Machine-learning estimates, not calculations

| Crystal | Symmetry | Case | Theory | Remark | Result |
|---|---|---|---|---|---|
| polar orthorhombic hafnia | Pca2$_{1}$, No. 29 | Mn$_\text{i}$–V$_\text{Hf}$ complex | ML-HSE | shallow levels aren't counted | transition level above valence band (-2/-3) 4.05 eV |
| alpha-quartz germania | P3$_{1}$21, No. 152 | V$_\text{Ge}$–Cl$_\text{O}$ complex | ML-predicted HSE | shallow levels aren't counted | transition level above valence band (-1/-3) 4.51 eV |
| zinc blende indium(III) phosphide | F$\bar{4}$3m, No. 216 | Ta$_\text{In}$–S$_\text{P}$ complex | ML-predicted HSE | shallow levels aren't counted | transition level above valence band (+3/+2) 0.36 eV |
| zinc blende Si$_{0.5}$Ge$_{0.5}$ | - | Ru$_\text{Ge}$–N$_\text{Ge}$ complex, an ordered alloy | ML-predicted HSE | shallow levels aren't counted | transition level above valence band (+1/0) 0.77 eV |
| cubic gallium(III) arsenide | - | Ti$_\text{Ga}$–Nb$_\text{Ga}$ complex | ML-HSE | shallow levels aren't counted | transition level above valence band (+2/+1) 0.32 eV |
| bixbyite In2O3 | Ia-3 | Be on In's site next to Be on In's site | surrogate HSE | shallow levels aren't counted | transition level above valence band (+1/0) 1.02 eV |
| θ-Al2O3 | C2/m | Ag on Al's site next to a vacancy of Al | ML-HSE | shallow levels aren't counted | transition level above valence band (-1/-2) 1.94 eV |
| monoclinic ZrO2 | P21/c | Se on O's site next to Te on O's site | estimated HSE | shallow levels aren't counted | transition level above valence band (+2/0) 2.18 eV |
| diamond cubic Si | Fd-3m | Pt on Si's site next to interstitial vanadium (V, which isn't a vacancy) | estimated HSE | shallow levels aren't counted | transition level above valence band (+2/+1) 0.04 eV |
| α-SnO | P4/nmm | Ge on Sn's site next to a vacancy of Sn | ML-estimated HSE | shallow levels aren't counted | transition level above valence band (-1/-2) 0.17 eV |
| wurtzite gallium(III) nitride | - | V$_\text{N}$–Ta$_\text{Ga}$ complex | ML-estimated HSE | shallow levels aren't counted | transition level above valence band (+3/+2) 1.43 eV |
| magnesia | Fm$\bar{3}$m, No. 225 | Sr$_\text{Mg}$–Hf$_\text{Mg}$ complex | surrogate HSE | shallow levels aren't counted | transition level above valence band (0/-1) 6.51 eV |
| 2H-tungsten disulphide | P6$_{3}$/mmc, No. 194 | N$_\text{S}$–La$_\text{W}$ complex | surrogate HSE | shallow levels aren't counted | transition level above valence band (0/-1) 0.6 eV |
| 4H-silicon carbide | P6$_{3}$mc, No. 186 | V$_\text{Si}$–Ru$_\text{C}$ complex | ML-HSE | shallow levels aren't counted | transition level above valence band (-1/-2) 2.48 eV |
| rutile stannic oxide | P4$_{2}$/mnm, No. 136 | Zn$_\text{Sn}$–Y$_\text{Sn}$ complex | ML-estimated HSE | shallow levels aren't counted | transition level above valence band (-2/-3) 2.11 eV |
| zirconium orthosilicate | I4$_{1}$/amd, No. 141 | La$_\text{Zr}$–F$_\text{O}$ complex | ML-estimated HSE | shallow levels aren't counted | transition level above valence band (+1/0) 0.22 eV |